Estimates, from a fitted model

Columns: ML-estimated volume per atom [Å³/atom]; ML-estimated enthalpy of formation [eV per atom]; ML-estimated shear modulus [GPa]; ML-estimated Young's modulus [GPa]
Hg18NBr2H2O2F5: 21.1 -0.41 11 29.6
ordered Sr0.5Ca0.5Fe2O4: 13.55 -2.18 40 107
H10WC2S3Br2O: 13.67 -0.39 6.9 17.4
B3ClGeKNaO8: 13.12 -2.30 29 71
RbNa2FeO3: 15.51 -1.73 22 58
Bi1.6Si0.4Pd: 22.8 -0.28 21 60
triclinic TlCl6OF5 (space group P-1, triclinic): 21.0 -0.80 5.2 13.5
Ti2Sb2S9: 22.1 -0.80 19 45.8
Pr3AsI3 (space group I4132): 34.5 -1.59 17 43.2
NH5NbO3F: 9.13 -1.47 17 44.5
Mg4As6ON12: 12.96 -0.40 63 159
orthorhombic InIO (space group Fddd, orthorhombic): 24.7 -1.29 18 44.2
Rb3GeTe3: 40.4 -0.95 8.0 20.3
C20H13Br2P0.8As0.2: 11.91 0.08 4.6 11.7
NiGaPSe: 18.15 -0.55 32 86
Mn0.08Fe0.92H2: 6.76 -0.02 51 127
lithium thulium oxide: 12.42 -3.28 60 150
LiH6C3ClN2: 10.62 -0.32 9 22.5
CuC2N2O2: 13.24 -0.22 10 24.6
NaEuAs2H4CO7: 12.22 -1.57 18 46.9
Ca2ZnCl2O2 (space group I4/mmm): 16.46 -2.67 36 91
Zr7Ti2CdH4C13: 11.24 -0.53 90 228
Pr2Zn2Pb: 25.4 -0.57 30 78
MnBPSe5: 23.3 -0.37 15 36.9